Estimated by a model fitted to DFT

Calculations on Te on C's site next to interstitial C in 4H-SiC with ML-predicted HSE06 yield a binding energy for E_F pinned at the valence band's top of -1.93 eV.